Q: What does ML-r2SCAN+rVV10 give for the phosphorus–aluminum anti-site defect pair in strontium calcium aluminum phosphide Sr<sub>2</sub>CaAl<sub>2</sub>P<sub>4</sub> (#12) (charge: 0)?
A: The energy to exchange two nearby atoms is 2.91 eV.

Task: estimate the ML-r2SCAN result for the selenium–germanium anti-site defect pair in GeNbSe (#129) (charge: 0).
Answer: energy to exchange two nearby atoms 1.99 eV

Q: What does ML-r2SCAN give for the scandium–titanium anti-site defect pair in scandium titanium germanide ScTiGe (#129) (charge: 0)?
A: The energy to exchange two nearby atoms is 0.98 eV.

Q: What does ML-r2SCAN+rVV10 give for the gold–arsenic anti-site defect pair in barium gold arsenide BaAuAs (#194) (charge: 0)?
A: The energy to exchange two nearby atoms is 1.54 eV.

Q: What does ML-r2SCAN+U give for Pt and Ga on each other's sites in Pt6GaO8 (Fm-3m) (charge: 0)?
A: The energy to exchange two nearby atoms is 1.92 eV.

Task: estimate the ML-r2SCAN result for the nitrogen–selenium anti-site defect pair in Tb<sub>4</sub>N<sub>2</sub>Se<sub>3</sub> (#12) (charge: 0).
Answer: energy to exchange two nearby atoms 2.17 eV

Task: estimate the ML-r2SCAN result for the actinium–niobium anti-site defect pair in actinium titanium niobium oxide Ac<sub>21</sub>TiNb<sub>7</sub>O<sub>51</sub> (#2) (charge: 0).
Answer: energy to exchange two nearby atoms 2.15 eV

Q: What does ML-r2SCAN give for Pd and Au on each other's sites in Pd6Au2Sb (C2/m) (charge: 0)?
A: The energy to exchange two nearby atoms is 0.24 eV.

Task: estimate the ML-r2SCAN result for the palladium–vanadium anti-site defect pair in vanadium palladium carbide V<sub>4</sub>Pd<sub>2</sub>C<sub>3</sub> (#166) (charge: 0).
Answer: energy to exchange two nearby atoms 2.31 eV

Task: estimate the ML-r2SCAN result for the platinum–gallium anti-site defect pair in Zr-Pt-Ga compound Zr<sub>2</sub>PtGa<sub>2</sub> (#174) (charge: 0).
Answer: energy to exchange two nearby atoms 1.13 eV

Q: What does ML-r2SCAN give for the carbon–nitrogen anti-site defect pair in yttrium carbodiimide (#12) (charge: 0)?
A: The energy to exchange two nearby atoms is 2.77 eV.

Q: What does ML-r2SCAN give for C and Fe on each other's sites in V15FeC8 (Cm) (charge: 0)?
A: The energy to exchange two nearby atoms is 3.55 eV.

Q: What does ML-r2SCAN give for the aluminum–bismuth anti-site defect pair in bismuth aluminum sulfide BiAlS<sub>3</sub> (#167) (charge: 0)?
A: The energy to exchange two nearby atoms is 1.70 eV.

Q: What does ML-r2SCAN give for Mg and Se on each other's sites in MgGeSe2 (P-3m1) (charge: 0)?
A: The energy to exchange two nearby atoms is 5.85 eV.

Task: estimate the ML-r2SCAN+rVV10 result for the aluminum–germanium anti-site defect pair in Al<sub>2</sub>GeTe<sub>4</sub> (#166) (charge: 0).
Answer: energy to exchange two nearby atoms 0.16 eV

Task: estimate the ML-r2SCAN+rVV10 result for the arsenic–thorium anti-site defect pair in ThAsSe<sub>3</sub> (#148) (charge: 0).
Answer: energy to exchange two nearby atoms 1.13 eV

Q: What does ML-r2SCAN+rVV10 give for the gallium–yttrium anti-site defect pair in yttrium gallium sulfide YGaS<sub>3</sub> (#40) (charge: 0)?
A: The energy to exchange two nearby atoms is 1.39 eV.

Q: What does ML-r2SCAN give for the aluminum–germanium anti-site defect pair in calcium aluminum germanide CaAl<sub>2</sub>Ge<sub>2</sub> (#164) (charge: 0)?
A: The energy to exchange two nearby atoms is 2.36 eV.

Q: What does ML-r2SCAN give for the rhodium–silver anti-site defect pair in Rh-Ag-Ga compound Rh<sub>4</sub>AgGa<sub>5</sub> (#123) (charge: 0)?
A: The energy to exchange two nearby atoms is 0.62 eV.

Task: estimate the ML-r2SCAN result for the carbon–iron anti-site defect pair in cerium iron carbide Ce<sub>2</sub>Fe<sub>17</sub>C<sub>3</sub> (#44) (charge: 0).
Answer: energy to exchange two nearby atoms 2.41 eV

Task: estimate the ML-r2SCAN result for the manganese–germanium anti-site defect pair in manganese chromium germanide Mn<sub>3</sub>Cr<sub>2</sub>Ge<sub>3</sub> (#161) (charge: 0).
Answer: energy to exchange two nearby atoms 0.94 eV

Q: What does ML-r2SCAN give for the calcium–strontium anti-site defect pair in SrCaGe<sub>2</sub>O<sub>6</sub> (#31) (charge: 0)?
A: The energy to exchange two nearby atoms is -0.06 eV.

Q: What does ML-r2SCAN give for the nickel–silicon anti-site defect pair in nickel silicide Ni<sub>11</sub>Si<sub>5</sub> (#221) (charge: 0)?
A: The energy to exchange two nearby atoms is 1.35 eV.

Q: What does ML-r2SCAN give for the nickel–manganese anti-site defect pair in Mn-Ni-Cu compound MnNi<sub>6</sub>Cu<sub>5</sub> (#10) (charge: 0)?
A: The energy to exchange two nearby atoms is -0.19 eV.